Approximate values from a learned model for possibly hypothetical materials

film of TiGe2(010) on ZnAl2Te4(100) / ML-r2SCAN+rVV10 (remark: this method failed a lab check) / interfacial work of separation 0.65 J/m2
film of HgInSe2(211) (I4/mcm) on Cu2CdGeTe4(001) / ML-r2SCAN+rVV10 (remark: this method failed a lab check) / interfacial work of separation 0.44 J/m2
film of RuAl(110) on Ba2ZnO3(001) / ML-r2SCAN+rVV10 (remark: this method failed a lab check) / interfacial work of separation 1.34 J/m2
film of PtTe(0001) on Ca4Sb2O(001) / ML-r2SCAN+rVV10 (remark: this method failed a lab check) / interfacial work of separation 0.57 J/m2